Rough figures, taken from calculations and perturbed at random

1. polar orthorhombic HfO2 (space group #29), complex of a F substitutional on O and an Y substitutional on Hf (F(O)–Y(Hf)): approximate HSE06 binding energy (F(O)^{•} + Y(Hf)^{×} → (F(O)–Y(Hf))^{•}, > 0 is attractive) 0.27 eV
2. α-Al2O3, complex of a Hf substitutional on Al and a Hf substitutional on Al (Hf(Al)–Hf(Al)): approximate HSE06 binding energy (Hf(Al)^{•} + Hf(Al)^{•} → (Hf(Al)–Hf(Al))^{••}, > 0 is attractive) -0.05 eV
3. 3C-SiC (space group #216), complex of a B substitutional on C and a C vacancy defect (B(C)–Vac(C)): approximate HSE06 (+/0) charge transition level above the VBM 1.75 eV
4. wurtzite GaN (space group #186), complex of a C substitutional on N and a Ga vacancy defect (C(N)–Vac(Ga)): approximate HSE06 (remark: C_N–v_Ga(0) can rearrange into a lower defect; C_N–v_Ga can rearrange into a lower defect) binding energy (C(N)^{×} + Vac(Ga)^{×} → (C(N)–Vac(Ga))^{×}, > 0 is attractive) 2.76 eV